Estimates for ideal, clean interfaces

CdSnP₂(110) with a Zr₅Te₆(101̄1) overlayer by ML-predicted r2SCAN+rVV10 (remark: this method failed a lab check: work of separation) => work of separation 0.9 J m⁻²
Ta₃N₅(001) with a K₂PtS₂(001) overlayer by ML-predicted r2SCAN+rVV10 => work of separation 0.77 J m⁻²
F-43m InP(110) on P63/mmc Li3As(10-11) by ML-predicted r2SCAN+rVV10 => work of separation 0.92 J m⁻²
hexagonal NbN(101̄0) with a BaAg₂(112) overlayer by ML-predicted r2SCAN+rVV10 => work of separation 1.63 J m⁻²
PtSi(210) with a Cu(001) overlayer by ML-predicted r2SCAN+rVV10 (remark: this method has passed no lab check, and failed one on pairs that react) => work of separation 2.65 J m⁻²
Pnma Ni3B(001) on Cmcm ZrGe2(010) by ML-predicted r2SCAN+rVV10 => work of separation 3.88 J m⁻²
Fm-3m LaBi(100) on I4/mmm Ca4Sb2O(001) by ML-predicted r2SCAN+rVV10 (remark: this method failed a lab check: work of separation) => work of separation 1.09 J m⁻²
LaCrO₃(001) with a NbIr(100) overlayer by ML-predicted r2SCAN+rVV10 (remark: this method failed a lab check: work of separation) => work of separation 3.32 J m⁻²
LiF(001) with a Zr(0001) overlayer by ML-predicted r2SCAN+rVV10 (remark: this method failed a lab check: a work of adhesion's change between two substrates) => work of separation 0.54 J m⁻²
MgAu(111) with a ScAl₃(110) overlayer by ML-predicted r2SCAN+rVV10 => work of separation 2.47 J m⁻²
Mg₃Sb₂(101̄1) with a CuAu(110) overlayer by ML-predicted r2SCAN+rVV10 (remark: this method failed a lab check: work of separation) => work of separation 1.35 J m⁻²
B₆P(011̄2) with a fcc Co(111) overlayer by ML-predicted r2SCAN+rVV10 (remark: this method failed a lab check: work of separation) => work of separation 3.49 J m⁻²
Cu₂ZnSiS₄(110) with a FeAs₂(010) overlayer by ML-predicted r2SCAN+rVV10 => work of separation 0.65 J m⁻²
MgB₄(001) with a SrAl₄O₇(100) overlayer by ML-predicted r2SCAN+rVV10 => work of separation 1.21 J m⁻²
BiGaO₃(001) with a BaSiN₂(010) overlayer by ML-predicted r2SCAN+rVV10 => work of separation 0.59 J m⁻²
TiSi₂(010) [Fddd] with a TiGe₂(111) overlayer by ML-predicted r2SCAN+rVV10 => work of separation 2.76 J m⁻²
NaScO₂(0001) with a ScB₁₂(111) overlayer by ML-predicted r2SCAN+rVV10 (remark: this method failed a lab check: work of separation) => work of separation 0.93 J m⁻²
NbIr(110) with a TiO(201̄) overlayer by ML-predicted r2SCAN+rVV10 => work of separation 3.52 J m⁻²
LaFeO₃(110) with a WSe₂(0001) overlayer by ML-predicted r2SCAN+rVV10 => work of separation 0.4 J m⁻²
P63/mmc WB2(10-12) on Fm-3m SrS(100) by ML-predicted r2SCAN+rVV10 (remark: this method failed a lab check: work of separation) => work of separation 0.97 J m⁻²
Ca₂Nb₂O₇(110) with a Cu₂CdGeTe₄(110) overlayer by ML-predicted r2SCAN+rVV10 => work of separation 0.38 J m⁻²
Ni₃Sn₄(100) with a Pd₅B₂(100) overlayer by ML-predicted r2SCAN+rVV10 => work of separation 3.52 J m⁻²
InTaO₄(110) with a GdAlO₃(100) overlayer by ML-predicted r2SCAN+rVV10 => work of separation 2.06 J m⁻²
MgGeAs₂(110) with a BaTe₂(112) overlayer by ML-predicted r2SCAN+rVV10 => work of separation 0.53 J m⁻²